Surrogate-model predictions

| formula | method | remark | W_sep [J/m^2] |
|---|---|---|---|
| Ni3S2 (10-11) (R32)/ScAl3 (111) (Pm-3m) interface | ML-predicted r2SCAN+rVV10 | - | 2.08 |
| Im-3m Cs(110) on Fm-3m TiC(100) | ML-predicted r2SCAN+rVV10 | - | 0.62 |
| I41/amd Sn(100) on P63/mmc AlTi4N3(0001) | ML-predicted r2SCAN+rVV10 | - | 3.46 |
| CuPd(110) on MgWO4(010) (wolframite structure) | ML-predicted r2SCAN+rVV10 | this method failed a lab check: a work of adhesion's change between two substrates | 0.8 |
| HfW2 (100) (Fd-3m)/Sc2S3 (001) (Fddd) interface | ML-predicted r2SCAN+rVV10 | this method failed a lab check: work of separation | 2.31 |
| Pm-3n W(110) on C2/m TaSb2(10-1) | ML-predicted r2SCAN+rVV10 | - | 2.52 |
| Au (111) (Fm-3m)/CaS (100) (Fm-3m) interface | ML-predicted r2SCAN+rVV10 | this method failed a lab check: work of separation | 0.8 |
| Ti2C (110) (Fd-3m)/Nb5Se4 (100) (I4/m) interface | ML-predicted r2SCAN+rVV10 | - | 2.4 |
| P21/c Co2Al9(101) on I41/amd Sn(110) | ML-predicted r2SCAN+rVV10 | - | 2.02 |
| P21 HfZrO4(001) [ferroelectric hafnia (100)] on R-3c TeO3(01-12) | ML-predicted r2SCAN+rVV10 | - | 2.95 |
| Zr5Al3C (0001) (P6_3/mcm)/SrCl2 (111) (Fm-3m) interface | ML-predicted r2SCAN+rVV10 | this method failed a lab check: work of separation | 0.8 |
| WS2 (0001) (P6_3/mmc)/NdBO3 (011) (Pnma) interface | ML-predicted r2SCAN+rVV10 | - | 0.4 |